# Properties predicted by machine learning for known or invented materials

Calculations on monolayer GaSe on Ru(11-20) with ML-r²SCAN+rVV10 with HSE06 band edges (remark: this method failed a lab check) yield an electron barrier of 1.04 eV.
With ML-r2SCAN, we obtain for the Ba impurity in Co at T = 700 K a free energy of segregation to grain boundaries of -2.20 eV.
With ML-r²SCAN+U, we obtain for Mg3GaSnAs3F20 (Pmm2) a mean electron effective mass of 1.89 m_e.
Calculations on Sc₂Ni₂GeSO₆ (P2/m) with ML-HSE06 yield an estimated band gap of 2.81 eV.
Calculations on the zinc metasilicate (010)/lanthanum disilicate (001) heterojunction with ML-r²SCAN+rVV10 with HSE06 band edges yield a valence offset (film less substrate) of -0.35 eV.
With ML-r²SCAN+D3, we obtain for amorphous S-As (14 at.% As, balance S) (remark: a learned potential made the glass) a formation energy of 0.02 eV/atom.
Calculations on the interface of aluminum antimonide with InAsSb (Sb fraction 0.25) grown on GaSb(110) with ML-HSE06 + spin-orbit coupling (remark: this method failed a lab check) yield a hole barrier from the first layer into the second of -0.07 eV.
Calculations on a zinc interstitial defect (Znᵢ) in Li₂SrSn₂Te₄ (R3̄m) with an ML model of the study of a defect (r²SCAN, against HSE06's band edges) (remark: further charges may be stable) yield a defect's formation energy in mid-gap, under the growth that favours it of 1.87 eV.
With ML-HSE06, we obtain for Rb₂Mg₂BiSb (P4mm) an estimated band gap of 1.34 eV.
With ML-r²SCAN+rVV10 with HSE06 band edges, we obtain for platinum(100) deposited on lead chlorofluoride (001) (remark: this method failed a lab check) an electron barrier of 1.51 eV.
Calculations on LaTa₅Mo₆ (Immm) with ML-r²SCAN+rVV10 yield a shear modulus of 58 GPa.
With ML-r2SCAN, we obtain for a crystalline Pt₃Nb electrode on a-HfO₂, interfacial oxygen 2 nm⁻² (remark: a learned potential made the glass; this method failed a lab check) an effective work function of 4.88 eV.